These notes report only estimates from a machine-learned model of what the named methods would give, not calculations or measurements. Some random noise has been added.

In this work, the dopant segregation energy (positive if the dopant prefers the semiconductor interior to every interface site) for one Zr atom in an interstitial position in the interfacial region of YRh/Si(001) (remark: an idealized interface) at the surrogate r2SCAN level is about -2.3 eV.
For the nearest-neighbour pair of a vacancy on the N sublattice and Pd substituting for B in bulk hexagonal BN, surrogate HSE06 gives the binding energy (neutral pair relative to its separate neutral parts, positive if bound) as about 5.8 eV.
Next is a complex of one vacancy and two Zn and one As on adjoining lattice sites in Si, where surrogate HSE06 puts the total binding energy (fully separated minus clustered, neutral charge states throughout) at 5.55 eV.
In the surrogate r2SCAN description of the Al_Si substitutional defect located at the Si(111)/PtSn boundary (remark: an idealized interface), the energy of segregation (dopant at the optimal interface site minus dopant in the semiconductor) is -1.9 eV.
Property: interfacial dopant segregation energy; system: the amorphous HfSiO4/Si(001) heterointerface hosting a single W interstitial (remark: an idealized interface; a learned potential made the glass); surrogate r2SCAN value: 0.4 eV.
In the surrogate r2SCAN description of the Ta(110)-on-tetragonal zirconia-type HfO2(001) interface carrying 9.2 atoms/nm² of C (remark: not checked against measurements), the impurity-modified work of separation is 1.0 J/m2.
Note that the surrogate r2SCAN+rVV10 relaxed separation energy per unit area for the Ba(110)/B-ended aluminium diboride-type VB2(0001) interface after the addition of an amount of S equivalent to 2/3 ML (remark: this method has passed no lab check, and failed one on pairs that react) is 2.8 J/m².
